Output of a DFT surrogate for possibly hypothetical materials.

[ML-r²SCAN+rVV10] film of Na(110) (Im-3m) on Er(0001) (P63/mmc) (remark: this method failed a lab check): interfacial work of separation = 1.0 J m⁻²